## amorphous Sc0.8Al0.2O1.5 on monolayer WS2
ML-r2SCAN with hybrid band edges results
remark: a learned potential made the glass; this method failed a lab check
CBO (insulator − the semiconductor): 2.4 eV

## B32 TlNa
ML-r²SCAN results
formation energy: -0.1 eV/atom

## amorphous B0.6Mg0.4O1.3 on GaN
ML-r2SCAN with hybrid band edges results
remark: a learned potential made the glass; this method failed a lab check
CBO (insulator − the semiconductor): 3.5 eV

## orthorhombic RuZrS (112) in Pnma, #62
ML-r²SCAN results
surface energy γ: 1.5 J/m²

## cubic SnIn₆CdP₈ in F4̄3m, #216, tin interstitial
ML-r2SCAN with HSE06 band edges results
remark: further charges may be stable
E(+/0) - E_VBM: 1.1 eV

## non-crystalline Hf₀.₈Al₀.₁₂Nb₀.₀₈O₁.₉₈
ML-r2SCAN with HSE06's shift results
remark: a learned potential made the glass; this method failed a lab check
estimated band gap energy by the Tauc method: 4.6 eV

## Ba3Ac2YAg3S9 in Cmcm, at 300 K
ML-r2SCAN+rVV10 results
phonon thermal conductivity of the isotopically pure crystal: 1.3 W/(m·K)

## KLi3Ag4S4 in Pnma, neutral Ag vacancy, Ag-rich
ML-r²SCAN results
E_form: 0.6 eV

## tetragonal Hg₂Ag in I4/mmm, #139
ML-r2SCAN+rVV10 results
estimated Eg: 0.0 eV

## monoclinic BeMg₂O₃ in Pm, #6
ML-HSE results
ε_inf: 2.8

## monoclinic Ag₂VMnZrS₆ in C2/m, #12
ML-r²SCAN results
Drude plasma energy ħΩ_p: 0.9 eV

## monoclinic Zn₃As₂O₈ in P2₁/c, #14, oxygen-site nitrogen
ML-HSE results
remark: further charges may be stable
E(0/−) - E_VBM: 2.4 eV